Approximate values from a learned model for known or invented materials.

Within ML-r2SCAN+rVV10 shifted to the HSE06 gap, tetragonal Cs4TlAsCl12 [#141] is found to have a photon energy at which the direct absorption coefficient reaches 10 μm⁻¹ of 2.5 eV.

orthorhombic ZnAt [#63] was studied in ML-r2SCAN+rVV10 shifted to the HSE06 gap, where its photon energy at which the direct absorption coefficient reaches 10 μm⁻¹ equals 2.8 eV.

Within ML-r2SCAN+rVV10 shifted to the HSE06 gap, orthorhombic Ba4Pa8Te3Se21 [#67] is found to have a photon energy at which the direct absorption coefficient reaches 10 μm⁻¹ of 1.7 eV.

Within ML-r2SCAN+rVV10 shifted to the HSE06 gap, triclinic C30H26CuTi4O4 [#2] is found to have a photon energy at which the direct absorption coefficient reaches 10 μm⁻¹ of 3.6 eV.

Within ML-r2SCAN shifted to the HSE06 gap, monoclinic Tl2Si2O7 [#12] is found to have a photon energy at which the direct absorption coefficient reaches 10 μm⁻¹ of 4.2 eV.

Within ML-r2SCAN+U shifted to the HSE06 gap, tetragonal LiInW4O8 [#82] is found to have a photon energy at which the direct absorption coefficient reaches 10 μm⁻¹ of 2.2 eV.

Within ML-r2SCAN shifted to the HSE06 gap, trigonal BaCu3GaS4 [#154] is found to have a photon energy at which the direct absorption coefficient reaches 10 μm⁻¹ of 3.2 eV.

monoclinic CsSb2As2S7 [#5] was studied in ML-r2SCAN+rVV10 shifted to the HSE06 gap, where its photon energy at which the direct absorption coefficient reaches 10 μm⁻¹ equals 3.0 eV.

orthorhombic ruthenium diphosphide (RuP2) [#58] was studied in ML-r2SCAN shifted to the HSE06 gap, where its photon energy at which the direct absorption coefficient reaches 10 μm⁻¹ equals 2.1 eV.

tetragonal Na8NdLu7O16 [#115] was studied in ML-r2SCAN shifted to the HSE06 gap, where its photon energy at which the direct absorption coefficient reaches 10 μm⁻¹ equals 6.2 eV.

triclinic C12H12Cu3Si8 [#2] was studied in ML-r2SCAN+rVV10 shifted to the HSE06 gap, where its photon energy at which the direct absorption coefficient reaches 10 μm⁻¹ equals 3.5 eV.

Within ML-r2SCAN+rVV10 shifted to the HSE06 gap, triclinic C14H8Mn2WN12 [#2] is found to have a photon energy at which the direct absorption coefficient reaches 10 μm⁻¹ of 4.1 eV.

triclinic K2Na2LaNdBr10 [#2] was studied in ML-r2SCAN+rVV10 shifted to the HSE06 gap, where its photon energy at which the direct absorption coefficient reaches 10 μm⁻¹ equals 5.6 eV.

Within ML-r2SCAN shifted to the HSE06 gap, orthorhombic RbZnGaF6 [#74] is found to have a photon energy at which the direct absorption coefficient reaches 10 μm⁻¹ of 8.7 eV.

trigonal MgZnMnF6 [#163] was studied in ML-r2SCAN+U+rVV10 shifted to the HSE06 gap, where its photon energy at which the direct absorption coefficient reaches 10 μm⁻¹ equals 8.1 eV.

triclinic C24Li24SrN6O2S2 [#2] was studied in ML-r2SCAN+rVV10 shifted to the HSE06 gap, where its photon energy at which the direct absorption coefficient reaches 10 μm⁻¹ equals 3.2 eV.

Within ML-r2SCAN shifted to the HSE06 gap, orthorhombic Ba5Sr5Al4F32 [#29] is found to have a photon energy at which the direct absorption coefficient reaches 10 μm⁻¹ of 10.2 eV.

Within ML-r2SCAN+rVV10 shifted to the HSE06 gap, monoclinic C4H12V2NiO6Te2 [#14] is found to have a photon energy at which the direct absorption coefficient reaches 10 μm⁻¹ of 3.2 eV.

Within ML-r2SCAN+rVV10 shifted to the HSE06 gap, monoclinic C18H17NO4 [#4] is found to have a photon energy at which the direct absorption coefficient reaches 10 μm⁻¹ of 4.1 eV.

rhombohedral La3SnS6 [#148] was studied in ML-r2SCAN shifted to the HSE06 gap, where its photon energy at which the direct absorption coefficient reaches 10 μm⁻¹ equals 1.8 eV.

Within ML-r2SCAN shifted to the HSE06 gap, trigonal BaYb(OH)2I2 [#156] is found to have a photon energy at which the direct absorption coefficient reaches 10 μm⁻¹ of 3.6 eV.

tetragonal scandium niobate (ScNbO4) [#88] was studied in ML-r2SCAN shifted to the HSE06 gap, where its photon energy at which the direct absorption coefficient reaches 10 μm⁻¹ equals 5.4 eV.

Within ML-r2SCAN+rVV10 shifted to the HSE06 gap, monoclinic K3Ac2BiS6 [#12] is found to have a photon energy at which the direct absorption coefficient reaches 10 μm⁻¹ of 3.9 eV.

monoclinic Ca2TaSbO6 [#14] was studied in ML-r2SCAN shifted to the HSE06 gap, where its photon energy at which the direct absorption coefficient reaches 10 μm⁻¹ equals 3.6 eV.